## ordered Mg$_{0.5}$Zn$_{0.5}$SnSb$_2$ [Fm$\bar{3}$m]
ML-r2SCAN results
enthalpy of formation: 0.01 eV atom⁻¹

## Cs$_2$NaSb [Cmcm]
ML-r2SCAN results
r2SCAN electronic dielectric constant: 6.05

## Tl$_2$Cr(NO$_3$)$_5$ [P3$_2$21]
ML-r²SCAN+U results
conduction-band effective mass: 9.6 mₑ

## Ta$_3$Ir$_5$ (130) [Cmmm]
ML-r2SCAN results
surface energy σ: 2.82 J m-2

## amorphous Si$_{33.1}$Mg$_{11.6}$O$_{9.9}$N$_{45.3}$
ML-r²SCAN with HSE06's shift results
remark: a learned potential made the glass; this method failed a lab check
predicted Tauc optical gap: 4.65 eV

## AgIrPt$_4$ (102) [P2/m]
ML-r2SCAN results
ΔE_C* (r2SCAN): 1.72 eV

## Li$_2$CaTa$_2$O$_7$ [Cmcm]
ML-DD-RSH-CAM with spin-orbit coupling results
predicted electronic band gap: 5.48 eV

## SrCaRu (110) [C2/m]
ML-r2SCAN results
work function: 2.56 eV